formula  theory  free energy change per solute atom on segregation from the bulk to grain boundaries [eV]
fluorine in platinum at 850 K  ML-r2SCAN meta-GGA  -0.58
zinc in iridium at 800 K  ML-r2SCAN meta-GGA  -0.30
Cd in Co at 550 K  ML-r2SCAN meta-GGA  -0.68
nitrogen in ruthenium at 700 K  ML-r2SCAN meta-GGA  -1.12